# Machine-learning estimates for real and hypothetical materials (not simulated directly)

ML-r2SCAN+rVV10 predicts that CoAl(110)/SrMoO4(112) (remark: this method failed a lab check) has a separation work of 0.84 J/m^2. ML-r2SCAN+rVV10 predicts that Re(0001) on YAlO3(001) (orthorhombic perovskite structure) (remark: this method failed a lab check) has a separation work of 1.70 J/m^2. ML-r2SCAN+rVV10 gives Os(0001) on B-ended HfB2(0001) (aluminium diboride structure) (remark: this method failed a lab check) a separation work of 5.27 J/m^2. ML-r2SCAN+rVV10 predicts that Al(001)/rutile-structured GeO2(100) (remark: this method failed a lab check) has a separation work of 2.17 J/m^2. ML-r2SCAN+rVV10 gives Rh(001)/Li2O(110) (remark: this method failed a lab check) a separation work of 1.56 J/m^2. ML-r2SCAN+rVV10 gives Bi(0001) on B-ended MgB2(10−14) (aluminium diboride structure) (remark: this method failed a lab check) a separation work of 0.79 J/m^2. ML-r2SCAN+rVV10 predicts that CuAu(101)/MgTiO3(0001) (remark: this method failed a lab check) has a separation work of 0.80 J/m^2. ML-r2SCAN+rVV10 gives Bi(0001)/bixbyite-structured In2O3(110) (remark: this method failed a lab check) a separation work of 0.69 J/m^2.